Estimated by a model fitted to DFT

Sn(100) on SrO(001) (rock salt structure)
functional: surrogate r2SCAN+rVV10
remark: this method failed a lab check: a work of adhesion's change between two substrates
work of separation: 0.67 J/m²

Fm$\bar{3}$m NdS(100)/I4/m Nb$_5$Se$_4$(110) interface
functional: surrogate r2SCAN+rVV10
work of separation: 1.02 J/m²